Learned estimates of DFT results (not calculations):

compound	symmetry	functional	interband part of Im ε(ω) at a photon energy of 3 eV
Pd2IrZn6	P-3m1	ML-r2SCAN meta-GGA	10.1
cubic intermetallic La3Zn	Pm-3m	ML-r2SCAN meta-GGA	7.40
orthorhombic intermetallic WIr2	Pnma	ML-r2SCAN meta-GGA	34.6
triclinic Hf4P3S	P1	ML-r2SCAN meta-GGA	10.0
orthorhombic SeTeZr	Pnma	ML-r2SCAN+rVV10	5.92
Ba2Pt2Sr	Fdd2	ML-r2SCAN meta-GGA	8.5
FPt2Al	Pmmn	ML-r2SCAN meta-GGA	9.1
Ca5Al2Sn5	C2/m	ML-r2SCAN meta-GGA	13.5
Ca2Pd2Sn	C2/c	ML-r2SCAN meta-GGA	6.93
orthorhombic intermetallic Sn3Rh	Cmcm	ML-r2SCAN meta-GGA	18.5
Mg2Pt9Rh	Amm2	ML-r2SCAN meta-GGA	12.0
Sr2Pt3AlSi4	P-4m2	ML-r2SCAN meta-GGA	8.8
SnPt7Ge2Bi2	I4/mmm	ML-r2SCAN meta-GGA	12.9
tetragonal Y2IrPd3Ge4 (yttrium iridium palladium germanide)	P-4m2	ML-r2SCAN meta-GGA	9.6
triclinic intermetallic Hf3AuCd2	P1	ML-r2SCAN meta-GGA	13.6
tetragonal intermetallic BaCaMg2Rh	P4/mmm	ML-r2SCAN meta-GGA	8.7